Machine-learning estimates, not calculations

compound	case	method	binding energy (positive if they attract) (Fermi level at mid-gap) [eV]
wurtzite AlN	1NN complex of a single Ga atom replacing Al with one Ni atom in an interstitial position	ML-HSE06	0.12